Estimates for ideal, clean interfaces

{"formula": "Cmcm SrSn(010) on Pmc21 AlGaN2(100) [wurtzite (11-20)]", "xc": "surrogate r2SCAN+rVV10", "remark": "this method failed a lab check: work of separation", "work of separation [J m⁻²]": 0.9}
{"formula": "P4/mmm MnPd(101) on Cmc21 ZrGeTe4(010)", "xc": "surrogate r2SCAN+rVV10", "remark": "this method failed a lab check: work of separation", "work of separation [J m⁻²]": 1.31}